Compound & Functional & Remark & Estimated Tauc bandgap Eg [eV] \\
\hline
amorphous Si58B42 oxynitride with 9% N & ML-r2SCAN with HSE06's shift & a learned potential made the glass; this method failed a lab check & 6.44 \\
amorphous Ga2O3-doped ZrO2 (6.4 mol% Ga2O3) & ML-r2SCAN with HSE06's shift & a learned potential made the glass; this method failed a lab check & 5.09 \\
a-Hf0.49Nb0.26Si0.25O0.85N0.85 & ML-r2SCAN with HSE06's shift & a learned potential made the glass; this method failed a lab check & 3.16 \\
a-Te49S30Nb12Y9 & ML-r2SCAN with HSE06's shift & a learned potential made the glass; this method failed a lab check & 0.92 \\
amorphous Sb44Ge15Te12S29 & ML-r2SCAN with HSE06's shift & a learned potential made the glass; this method failed a lab check & 0.49 \\
a-Y2O3-SnO2-Nb2O5 (42.5 mol% SnO2 and 12.6 mol% Nb2O5, balance Y2O3) & ML-r2SCAN with HSE06's shift & a learned potential made the glass; this method failed a lab check & 4.32 \\
a-Al0.52Si0.48O1.08N0.44 & ML-r2SCAN with HSE06's shift & a learned potential made the glass; this method failed a lab check & 5.37 \\
amorphous Fe78Ba22 oxide & ML-r2SCAN with HSE06's shift & a learned potential made the glass; this method failed a lab check & 4.05 \\
amorphous Li2O-doped SiO2 (20.5 mol% Li2O) & ML-r2SCAN with HSE06's shift & a learned potential made the glass; this method failed a lab check & 6.81 \\
amorphous Al48Si9Se43 & ML-r2SCAN with HSE06's shift & a learned potential made the glass; this method failed a lab check & 2.20 \\
a-Ta2O5-HfO2-PbO (25 mol% HfO2 and 18.8 mol% PbO, balance Ta2O5) & ML-r2SCAN with HSE06's shift & a learned potential made the glass; this method failed a lab check & 4.52 \\
amorphous La66Ni24Si10 oxide & ML-r2SCAN with HSE06's shift & a learned potential made the glass; this method failed a lab check & 4.45 \\
a-Ge44Te34Sb22 & ML-r2SCAN with HSE06's shift & a learned potential made the glass; this method failed a lab check & 0.31 \\
amorphous Ta22S78 & ML-r2SCAN with HSE06's shift & a learned potential made the glass; this method failed a lab check & 1.96 \\
amorphous In41Sn31Mo28 oxide & ML-r2SCAN with HSE06's shift & a learned potential made the glass; this method failed a lab check & 3.38 \\
a-Si0.76K0.24O0.66N0.66 & ML-r2SCAN with HSE06's shift & a learned potential made the glass; this method failed a lab check & 4.81 \\
a-Te74S22Ti4 & ML-r2SCAN with HSE06's shift & a learned potential made the glass; this method failed a lab check & 0.56 \\
a-Al2O3-Lu2O3-TiO2 (24.6 mol% TiO2 and 21.1 mol% Lu2O3, balance Al2O3) & ML-r2SCAN with HSE06's shift & a learned potential made the glass; this method failed a lab check & 4.47 \\
amorphous Al74Ti26 oxide & ML-r2SCAN with HSE06's shift & a learned potential made the glass; this method failed a lab check & 4.33 \\
a-Te86Se14 & ML-r2SCAN with HSE06's shift & a learned potential made the glass; this method failed a lab check & 0.51 \\
a-Si0.75Ti0.25O1.06N0.62 & ML-r2SCAN with HSE06's shift & a learned potential made the glass; this method failed a lab check & 3.57 \\
a-La0.53B0.47O1.5 & ML-r2SCAN with HSE06's shift & a learned potential made the glass; this method failed a lab check & 5.98 \\
amorphous Y2O3-doped Nb2O5 (10 mol% Y2O3) & ML-r2SCAN with HSE06's shift & a learned potential made the glass; this method failed a lab check & 4.20 \\
a-Si0.72Ge0.28O0.88N0.75 & ML-r2SCAN with HSE06's shift & a learned potential made the glass; this method failed a lab check & 4.34 \\
a-Se87S8Ge5 & ML-r2SCAN with HSE06's shift & a learned potential made the glass; this method failed a lab check & 1.56 \\
a-Sb34Se32As18Ga16 & ML-r2SCAN with HSE06's shift & a learned potential made the glass; this method failed a lab check & 0.61 \\
amorphous Al61Fe39 oxide & ML-r2SCAN with HSE06's shift & a learned potential made the glass; this method failed a lab check & 4.13 \\
amorphous Si53Ge17P30 & ML-r2SCAN with HSE06's shift & a learned potential made the glass; this method failed a lab check & 1.30 \\
a-Ge38S31Te31 & ML-r2SCAN with HSE06's shift & a learned potential made the glass; this method failed a lab check & 0.79 \\
a-SiO2-BaO-GeO2 (18 mol% BaO and 17 mol% GeO2, balance SiO2) & ML-r2SCAN with HSE06's shift & a learned potential made the glass; this method failed a lab check & 5.80 \\
a-S81In13Al6 & ML-r2SCAN with HSE06's shift & a learned potential made the glass; this method failed a lab check & 2.03 \\
a-SnO2-Al2O3-SiO2 (25.9 mol% SiO2 and 17.6 mol% Al2O3, balance SnO2) & ML-r2SCAN with HSE06's shift & a learned potential made the glass; this method failed a lab check & 3.31 \\